These calculated values have been blurred a little, so none is exact

Compound & Symmetry & System & Method & Remark & Result \\
\hline
corundum Al$_2$O$_3$ & - & vanadium interstitial migration, charge state +2, unpaired electrons: 3 & approximate HSE06 & - & [0 0 1] migration barrier 3.13 eV \\
α-quartz SiO2 & - & Ga occupying one Si site and one H atom in an interstitial position on neighbouring sites & approximate HSE06 & - & Fermi-level-dependent binding energy at the conduction band's bottom -0.76 eV \\
diamond cubic Si & Fd-3m & nearest-neighbour pair of P occupying one Si site and the Bi-on-Si substitution & approximate HSE06 & - & charge-conserving binding energy for Bi_Si(0) + P_Si(+1) → Bi_Si–P_Si(+1) -0.35 eV \\
monoclinic HfO2 & - & Ca atom occupying a Hf site next to Ta on the Hf site & approximate HSE06 & the host may rearrange around Ca_Hf(0) & binding energy of the neutral pair 3.12 eV \\